Neural-network predictions for possibly hypothetical materials (not first-principles results)

Crystal & Space group & System & Method & Remark & Result \\
\hline
a-Hf0.58Nb0.28Al0.08Sc0.06O2.07 & - & - & ML-r2SCAN+rVV10 & a learned potential made the glass & mass per unit volume 7.28 g/cm3 \\
ordered MgSiAs1.5P0.5 & C2 & Ti_{Si} & ML-r2SCAN with HSE06 band edges & further charges may be stable & (0/-1) CTL above the VBM 1.59 eV \\
Fe2P2Zr & I4/mmm & - & ML-PBEsol+SOC & - & resistivity ρ at 300 K 25.8 μΩ-cm \\
GeO9Sr2Ta2 & R3c & (11-26) slab & ML-r2SCAN & - & E_vac − E_VBM 6.29 eV \\
MgFe2F6 & P-1 & at 300 K & ML-r2SCAN+U & - & monoisotopic lattice thermal conductivity 5.5 W/mK \\
ZrNCl monolayer in contact with In(001) & - & - & ML-r2SCAN+rVV10 with HSE06 band edges & this method failed a lab check & electron barrier height 0.18 eV \\
Cr2C & Pnma & (201) surface & ML-r2SCAN+rVV10 & - & work function Φ 4.36 eV \\
amorphous Sb44Ge12Se44 & - & - & an ML model of a learned potential & - & density (d) 5.29 g/cm3 \\
As4CdIn4S & R3m & Ge_{As}, Δμ at the growth limit of lowest defect ΔHf & ML-r2SCAN+rVV10 with HSE06 band edges & further charges may be stable & midgap formation energy 0.67 eV \\
β-Al1.25In0.5Ga0.25O3/β-AlIn0.25Ga0.75O3 interface (substrate: β-Al0.75Ga1.25O3(001)) & - & - & an ML model of a dielectric-dependent hybrid+SOC & this method failed a lab check & band offset CBM(second layer) − CBM(first layer) 0.15 eV \\
ScSe3Si & R-3 & Cl_{Se}, Δμ at the growth limit of lowest defect ΔHf & ML-r2SCAN+rVV10 with HSE06 band edges & further charges may be stable & midgap formation energy 0.62 eV \\
amorphous aluminum silicon oxynitride (Si/(Al+Si) = 0.4, N/(N+O) = 0.39) & - & - & an ML model of a learned potential & - & density (d) 2.87 g/cm3 \\